| compound | symmetry | system | functional | remark | transition level above valence band (+1/0) [eV] |
|---|---|---|---|---|---|
| HoTaO4 | C2/c | La on Ho's site | ML-DFT-HSE06 | further charges may be stable; 4f levels left out | 0.65 |
| magnesium gold chloride MgAu2Cl8 | No. 14 | S substituting for Cl (SCl) | ML-DFT-HSE06 | further charges may be stable | 0.93 |
| lanthanum scandium oxide LaSc7O12 | No. 15 | O-site vacancy (VO) | ML-r²SCAN with HSE06 band edges | further charges may be stable | 4.12 |
| gallium indium neptunium sulfide GaInNpS4 | No. 74 | Au substituting for Ga (AuGa) | ML-r²SCAN with HSE06 band edges | further charges may be stable | 0.26 |